{"formula": "ZnAgNiLa2", "sg": "P21/m, no. 11", "xc": "ML-r2SCAN", "predicted band gap [eV]": 0.00}
{"formula": "Mn2NiSe5", "sg": "Cmcm, no. 63", "xc": "ML-r2SCAN", "G-modulus [GPa]": 15.6}
{"formula": "Mn3ScSi", "sg": "P4/nmm, no. 129", "xc": "ML-r2SCAN", "predicted band gap [eV]": 0.00}
{"formula": "Zr", "sg": "P63/mmc, no. 194", "case": "dilute limit of Ga doping", "xc": "ML-r2SCAN", "dissolution energy from the elemental solute [eV]": -0.88}
{"formula": "W3Co2Mg3Li2Cl18F8", "sg": "Pmn21, no. 31", "xc": "ML-r2SCAN+U and HSE06", "electronic contribution to the dielectric constant": 2.86}
{"formula": "SnGa2HgAsP3", "sg": "Cm, no. 8", "xc": "ML-HSE06", "electronic contribution to the dielectric constant": 11.2}
{"formula": "VCu3TeS3", "sg": "R3m, no. 160", "xc": "ML-r2SCAN", "remark": "without LO-TO splitting", "ω_max(Γ) [cm^-1]": 444}
{"formula": "CaFeTeO6", "sg": "C2", "case": "(10-1) surface", "xc": "ML-r2SCAN", "E_surf [J/m^2]": 0.82}
{"formula": "Zn4SeS3", "sg": "Pmn21, no. 31", "case": "nickel at the zinc position (Ni_{Zn})", "xc": "ML-r2SCAN+rVV10 with HSE06 band edges", "remark": "further charges may be stable", "(+/0) CTL above the VBM [eV]": 0.29}
{"formula": "BaHgO2", "sg": "C2/m", "case": "Ba vacancy", "xc": "ML-r2SCAN with HSE06 band edges", "remark": "further charges may be stable", "(0/-) CTL above the VBM [eV]": 0.93}
{"formula": "(100)-oriented BeMgGe2As4 surface", "sg": "I-4, no. 82", "xc": "ML-RPBE", "ΔE_N (RPBE) [eV]": 0.20}
{"formula": "Bi2ZnAsO6", "sg": "P1, no. 1", "xc": "ML-r2SCAN+U", "hole effective mass [m_e]": 2.07}
{"formula": "NaCo(HCO2)3", "sg": "C2/c", "xc": "ML-r2SCAN+U", "electron effective mass m* [m_e]": 14.0}
{"formula": "KNiSbO4", "sg": "Cm", "case": "(311) surface", "xc": "ML-r2SCAN+U", "E_surf [J/m^2]": 0.81}
{"formula": "junction between Al0.3125Ga0.6875P0.75Sb0.25 and In0.125Al0.0625Ga0.8125As on a (001) In0.0625Ga0.9375As substrate", "xc": "ML-HSE06 with spin–orbit coupling", "remark": "this method failed a lab check", "conduction band discontinuity ΔEc (positive if higher in In0.125Al0.0625Ga0.8125As) [eV]": -0.27}
{"formula": "CeSc2Ge5Te", "sg": "Pmmn, no. 59", "xc": "ML-r2SCAN", "G-modulus [GPa]": 48.5}